Machine-learning estimates, not calculations

| Compound | Theory | Remark | Ideal work of separation [J/m²] |
|---|---|---|---|
| hexagonal Ru(10-10)/cubic InAs(100) junction | ML-predicted r2SCAN+rVV10 | this method failed a lab check: work of separation | 3.08 |
| hexagonal LaZn5(11-21)/CaCu5-type YCo5(10-10) junction | ML-predicted r2SCAN+rVV10 | - | 3.39 |
| Im-3m Ta(110) on Pnma Sr2Sn(100) | ML-predicted r2SCAN+rVV10 | this method failed a lab check: work of separation | 1.49 |
| TiAl(101) on top of YVO4(110) (zircon type) | ML-predicted r2SCAN+rVV10 | this method failed a lab check: a work of adhesion's change between two substrates | 1.74 |
| hexagonal WC(11-20)/tetragonal YPO4(110) junction | ML-predicted r2SCAN+rVV10 | this method failed a lab check: work of separation | 1.93 |
| Bi(0001) on top of Si3N4(10−10) (β-silicon nitride structure) | ML-predicted r2SCAN+rVV10 | this method failed its lab check | 0.65 |
| MoSi2-type TaNi2(001)/cubic BaF2(110) junction | ML-predicted r2SCAN+rVV10 | this method failed a lab check: work of separation | 0.71 |
| hexagonal PtSn(10-10)/cubic LiI(100) junction | ML-predicted r2SCAN+rVV10 | this method failed a lab check: work of separation | 0.32 |
| cubic ZrN(100)/rhombohedral BaSnF6(11-20) junction | ML-predicted r2SCAN+rVV10 | this method failed a lab check: work of separation | 2.13 |
| P63/mmc Mo2GaC(0001) on F-43m TbNiSb(110) | ML-predicted r2SCAN+rVV10 | this method failed a lab check: work of separation | 3.28 |
| Pb(001) on top of SrF2(110) (fluorite type) | ML-predicted r2SCAN+rVV10 | this method failed a lab check: a work of adhesion's change between two substrates | 0.28 |
| hexagonal Zr5Si3(10-10)/fcc Pd(111) junction | ML-predicted r2SCAN+rVV10 | - | 4.93 |
| hexagonal Zr5Al3C(0001)/hexagonal Ti2InN(0001) junction | ML-predicted r2SCAN+rVV10 | - | 4.05 |
| tetragonal MnPd(110)/cubic CoSi2(111) junction | ML-predicted r2SCAN+rVV10 | - | 3.17 |
| cubic NbN(100)/rhombohedral Al2O3(01-12) junction | ML-predicted r2SCAN+rVV10 | this method failed a lab check: work of separation | 1.17 |
| rhombohedral Bi(0001)/cubic Nb3Sn(100) junction | ML-predicted r2SCAN+rVV10 | - | 1.78 |